Estimates from a network trained on simulations for known or invented materials.

SrAlGaBiAsO7 in R32; ML-HSE; high-frequency relative permittivity: 3.8
In3 S6 Y1 in #146; ML-r²SCAN; high-frequency relative permittivity: 7.3
Al16 As9 Cu4 Sb3 Te8 in #119; ML-HSE; high-frequency relative permittivity: 9
ordered Zn$_{0.5}$Cd$_{0.5}$Se in #12; ML-HSE; high-frequency relative permittivity: 6.7